Q: What does an ML model of a dielectric-dependent hybrid + SOC give for the PbSnO3/AgNbO3 interface (substrate: KTaO3(001)) (remark: this method failed a lab check)?
A: The E_c(AgNbO3) - E_c(PbSnO3) is -0.65 eV.

Task: estimate the ML model of a dielectric-dependent hybrid + SOC result for the LaScO3/K0.5Na0.5Ta0.5Nb0.5O3 interface (substrate: SrTiO3(001)) (remark: this method failed a lab check).
Answer: E_c(K0.5Na0.5Ta0.5Nb0.5O3) - E_c(LaScO3) -2.92 eV

Task: estimate the ML model of a dielectric-dependent hybrid + SOC result for the β-Al0.5In0.25Ga1.25O3/β-AlIn0.25Ga0.75O3 interface (substrate: β-AlGaO3(−201)) (remark: this method failed a lab check).
Answer: E_c(β-AlIn0.25Ga0.75O3) - E_c(β-Al0.5In0.25Ga1.25O3) 0.38 eV

Task: estimate the ML model of a dielectric-dependent hybrid + SOC result for the β-AlIn0.5Ga0.5O3/β-(In0.125Ga0.875)2O3 interface (substrate: β-Ga2O3(010)) (remark: this method failed a lab check).
Answer: E_c(β-In0.25Ga1.75O3) - E_c(β-AlIn0.5Ga0.5O3) -0.27 eV

Task: estimate the ML model of a dielectric-dependent hybrid + SOC result for the Ca0.5Pb0.5Zr0.5Ge0.5O3/BiAl0.25Sc0.75O3 interface (substrate: KNbO3(001)) (remark: this method failed a lab check).
Answer: E_c(BiAl0.25Sc0.75O3) - E_c(Ca0.5Pb0.5Zr0.5Ge0.5O3) -1.19 eV

Q: What does an ML model of a dielectric-dependent hybrid + SOC give for the PbHfO3/BiScO3 interface (substrate: PbHfO3(001)) (remark: this method failed a lab check)?
A: The E_c(BiScO3) - E_c(PbHfO3) is -0.17 eV.

Q: What does an ML model of a dielectric-dependent hybrid + SOC give for the KNbO3/Ba0.5Pb0.5TiO3 interface (substrate: LaScO3(001)) (remark: this method failed a lab check)?
A: The E_c(Ba0.5Pb0.5TiO3) - E_c(KNbO3) is 0.31 eV.

Task: estimate the ML model of a dielectric-dependent hybrid + SOC result for the β-(In0.125Ga0.875)2O3/β-Al0.25In0.25Ga1.5O3 interface (substrate: β-Al0.5In0.25Ga1.25O3(010)) (remark: this method failed a lab check).
Answer: E_c(β-Al0.25In0.25Ga1.5O3) - E_c(β-In0.25Ga1.75O3) 0.22 eV

Q: What does an ML model of a dielectric-dependent hybrid + SOC give for the β-Ga2O3/β-(Al0.125Ga0.875)2O3 interface (substrate: β-Al1.5In0.5O3(001)) (remark: this method failed a lab check)?
A: The E_c(β-Al0.25Ga1.75O3) - E_c(β-Ga2O3) is 0.19 eV.

Q: What does an ML model of a dielectric-dependent hybrid + SOC give for the YScO3/Ca0.5Pb0.5HfO3 interface (substrate: K0.5Ag0.5NbO3(001)) (remark: this method failed a lab check)?
A: The E_c(Ca0.5Pb0.5HfO3) - E_c(YScO3) is -1.36 eV.

Q: What does an ML model of a dielectric-dependent hybrid + SOC give for the Ca0.5Pb0.5GeO3/LaScO3 interface (substrate: Ba0.5Ca0.5TiO3(001)) (remark: this method failed a lab check)?
A: The E_c(LaScO3) - E_c(Ca0.5Pb0.5GeO3) is 3.72 eV.

Task: estimate the ML model of a dielectric-dependent hybrid + SOC result for the CaTiO3/LaAl0.5Sc0.5O3 interface (substrate: BaTiO3(001)) (remark: this method failed a lab check).
Answer: E_c(LaAl0.5Sc0.5O3) - E_c(CaTiO3) 2.44 eV

Task: estimate the ML model of a dielectric-dependent hybrid + SOC result for the β-Al0.75In0.5Ga0.75O3/β-(Al0.25Ga0.75)2O3 interface (substrate: β-Al0.75In0.5Ga0.75O3(010)) (remark: this method failed a lab check).
Answer: E_c(β-Al0.5Ga1.5O3) - E_c(β-Al0.75In0.5Ga0.75O3) 0.39 eV

Task: estimate the ML model of a dielectric-dependent hybrid + SOC result for the PbSn0.25Ti0.75O3/BiScO3 interface (substrate: SrTiO3(001)) (remark: this method failed a lab check).
Answer: E_c(BiScO3) - E_c(PbSn0.25Ti0.75O3) 1.03 eV

Task: estimate the ML model of a dielectric-dependent hybrid + SOC result for the β-(In0.125Ga0.875)2O3/β-(Al0.75In0.25)2O3 interface (substrate: β-Al1.5Ga0.5O3(001)) (remark: this method failed a lab check).
Answer: E_c(β-Al1.5In0.5O3) - E_c(β-In0.25Ga1.75O3) 0.99 eV

Task: estimate the ML model of a dielectric-dependent hybrid + SOC result for the β-Al0.5In0.25Ga1.25O3/β-Al1.5In0.25Ga0.25O3 interface (substrate: β-Al0.25Ga1.75O3(010)) (remark: this method failed a lab check).
Answer: E_c(β-Al1.5In0.25Ga0.25O3) - E_c(β-Al0.5In0.25Ga1.25O3) 0.76 eV

Task: estimate the ML model of a dielectric-dependent hybrid + SOC result for SrHf0.5Ti0.5O3/SrZrO3 on SrTiO3(001) (remark: this method failed a lab check).
Answer: E_c(SrZrO3) - E_c(SrHf0.5Ti0.5O3) 0.87 eV

Task: estimate the ML model of a dielectric-dependent hybrid + SOC result for the SrHf0.5Ti0.5O3/Ba0.5Ca0.5TiO3 interface (substrate: KTaO3(001)) (remark: this method failed a lab check).
Answer: E_c(Ba0.5Ca0.5TiO3) - E_c(SrHf0.5Ti0.5O3) -0.95 eV

Q: What does an ML model of a dielectric-dependent hybrid + SOC give for the NaTa0.5Nb0.5O3/SrTiO3 interface (substrate: LaAlO3(001)) (remark: this method failed a lab check)?
A: The E_c(SrTiO3) - E_c(NaTa0.5Nb0.5O3) is 0.05 eV.

Task: estimate the ML model of a dielectric-dependent hybrid + SOC result for β-Ga2O3/β-Al0.75In0.5Ga0.75O3 on β-Al0.75Ga1.25O3(010) (remark: this method failed a lab check).
Answer: E_c(β-Al0.75In0.5Ga0.75O3) - E_c(β-Ga2O3) -0.11 eV

Task: estimate the ML model of a dielectric-dependent hybrid + SOC result for the Ba0.5Sr0.5Hf0.5Sn0.5O3/SrZr0.75Ti0.25O3 interface (substrate: LaLuO3(001)) (remark: this method failed a lab check).
Answer: E_c(SrZr0.75Ti0.25O3) - E_c(Ba0.5Sr0.5Hf0.5Sn0.5O3) -1.56 eV

Q: What does an ML model of a dielectric-dependent hybrid + SOC give for the β-(In0.25Ga0.75)2O3/β-(Al0.375Ga0.625)2O3 interface (substrate: β-Ga2O3(010)) (remark: this method failed a lab check)?
A: The E_c(β-Al0.75Ga1.25O3) - E_c(β-In0.5Ga1.5O3) is 1.27 eV.

Q: What does an ML model of a dielectric-dependent hybrid + SOC give for the LaScO3/Ba0.5Ca0.5Zr0.25Hf0.75O3 interface (substrate: BaZrO3(001)) (remark: this method failed a lab check)?
A: The E_c(Ba0.5Ca0.5Zr0.25Hf0.75O3) - E_c(LaScO3) is -0.60 eV.

Task: estimate the ML model of a dielectric-dependent hybrid + SOC result for the β-Al1.25In0.5Ga0.25O3/β-(Al0.375Ga0.625)2O3 interface (substrate: β-Ga2O3(001)) (remark: this method failed a lab check).
Answer: E_c(β-Al0.75Ga1.25O3) - E_c(β-Al1.25In0.5Ga0.25O3) 0.18 eV